Approximate values: calculated results with some random noise added.

Result for vacancy-assisted diffusion of substitutional niobium on nickel sites in orthorhombic nickel monosilicide, approximate DFT-r2SCAN level, maximum saddle-point energy of jumps in which the solute moves: about 1.3 eV.
The approximate DFT-r2SCAN value of the maximum saddle-point energy of jumps in which the solute moves for vacancy-assisted diffusion of substitutional nitrogen on carbon sites in diamond-cubic carbon (q=-1, unpaired electrons: 2) (remark: If the spin changes on the way, to 0 unpaired electrons, the barrier in r2SCAN could be as low as 5.76 eV; If the spin changes on the way, to 0 unpaired electrons, the barrier in HSE06 could be as low as 6.05 eV, or lower if opposite spins part) is 4.42 eV.
Note on vacancy-assisted diffusion of substitutional gallium on silver sites in silver: maximum saddle-point energy of jumps in which the solute moves with approximate DFT-r2SCAN is 0.6 eV.
The approximate DFT-r2SCAN prediction for the maximum saddle-point energy of jumps in which the solute moves of Cl migration by the vacancy mechanism in LaAlO3 (R-3c, rhombohedral, on O's site, paired with a vacancy of O, charge +1) (remark: The final single points moved r2SCAN's barrier by +0.20 eV, so it depends on the k-points, or on which electronic state a run finds) is 3.45 eV.
